Estimated by a model fitted to DFT

bixbyite Y2O3, Sr_Y substitutional defect and N at a site normally held by O on neighbouring sites by surrogate HSE06 -> binding energy with pair and constituents neutral 1.54 eV
c-In2O3, complex of a Cl atom occupying an O site and F on the O site by ML-HSE06 -> binding energy (positive if they attract) (Cl_O(+1) + F_O(+1) → Cl_O–F_O(+2)) -0.27 eV
monoclinic HfO2 (space group P21/c), complex of As at a site normally held by O and an interstitial N atom at nearest-neighbour separation by surrogate HSE06 -> binding energy for E_F pinned at the host's own trapped hole's level -3.2 eV
rutile (TiO2), Ga on Ti's site next to Se on O's site by ML-HSE06 -> neutral-state association energy 1 eV
HfZrO4 (space group Pc), N atom at an interstitial site beside Lu on the Hf site, an ordered alloy by ML-HSE06 -> binding energy (Fermi level at mid-gap) 0 eV
orthorhombic Si2N2O, S at a site normally held by N and F on the O sublattice on neighbouring sites by surrogate HSE06 -> binding energy (positive if they attract) (Fermi level at mid-gap) 0.29 eV
β-Ga2O3, Ca_Ga substitutional defect adjacent to one Sn atom in place of a host Ga atom by estimated HSE06 -> binding energy (positive if they attract) (between neutral defects) 3.84 eV
β-Si3N4, nearest-neighbor pair of scandium substituting for silicon and an oxygen atom occupying a nitrogen site by surrogate HSE06 -> charge-neutral pair binding energy 5.25 eV
bulk hexagonal BN, beryllium atom at an interstitial site beside silicon replacing a boron atom by ML-HSE06 -> binding energy for Si_B(+1) + Be_i(0) → Si_B–Be_i(+1) 2.69 eV
fluorite CeO2, first-neighbour pair formed by Ga occupying one Ce site and Cr at an interstitial site by ML-HSE06 -> pair binding energy at total charge +1 1.55 eV
In0.5Ga0.5As, with In and Ga in alternate (001) planes (the real alloy is mostly random), nearest-neighbour pair of the Ca_In substitutional defect and Sc occupying one In site by estimated HSE06 -> binding energy (positive if they attract) (Fermi level at the valence band's top) -0.02 eV
wurtzite GaN, complex of a vacancy on the Ga site and a Li interstitial by ML-predicted HSE06 -> binding energy of the neutral pair 3.62 eV
HfSiO4 (space group I41/amd), Sn on the Hf site beside a N_O substitution by estimated HSE06 -> binding energy (positive if they attract) (between neutral defects) 0.31 eV
zinc-blende ZnTe, Al on Zn's site next to a vacancy of Zn by estimated HSE06 -> binding energy (positive if they attract) (Fermi level at the valence band's top) 0.25 eV
bulk 2H-WSe2, Sn-on-W substitution paired with substitutional P on the W site at nearest-neighbour distance by ML-estimated HSE06 -> reaction energy gain for P_W(-1) + Sn_W(-2) → P_W–Sn_W(-3) -0.62 eV
3C-SiC, Cr on C's site next to N on C's site by ML-HSE06 -> binding energy (positive if they attract) (Cr_C(+1) + N_C(+1) → Cr_C–N_C(+2)) -0.2 eV
monoclinic ZrO2, In on Zr's site next to interstitial Li by ML-estimated HSE06 -> binding energy (attraction positive) for In_Zr(-1) + Li_i(-1) → In_Zr–Li_i(-2) 0.28 eV
sapphire (Al2O3), P substituting for O paired with a F atom at an interstitial site by surrogate HSE06 -> binding energy (positive if they attract) (between neutral defects) 2.78 eV
zinc-blende AlAs (space group F-43m), Na_i-O_i pair by ML-HSE06 -> Fermi-level-dependent binding energy at mid-gap 0.29 eV
SiGe, ordered as zinc blende (the real alloy is random), extra, interstitial carbon atom beside gallium in place of one silicon atom by ML-HSE06 -> binding energy associated with Ga_Si(-1) + C_i(+1) + h⁺ → Ga_Si–C_i(+1) 0.63 eV
silicon-I, Ge substitutional paired with a vanadium interstitial defect by ML-estimated DFT-HSE06 -> binding energy of the complex (Ge_Si⁰ + vanadiumᵢ¹⁺ → (Ge_Si-vanadiumᵢ)¹⁺, energy released on pairing) 0.06 eV
wurtzite ZnO (space group P63mc), oxygen vacancy beside a P_O substitution by estimated HSE06 -> binding energy (positive if they attract) (between neutral defects) 0.71 eV
germanium, Ga on the Ge sublattice paired with a single Cl atom replacing Ge at nearest-neighbour distance by surrogate HSE06 -> binding energy (positive if they attract) (Cl_Ge(+1) + Ga_Ge(-1) → Cl_Ge–Ga_Ge(0)) 1.03 eV
rutile SnO2 (space group P42/mnm), Be_Sn substitutional defect as a nearest neighbour of a single Be atom replacing Sn by surrogate HSE06 -> binding energy of the -2 complex 0.87 eV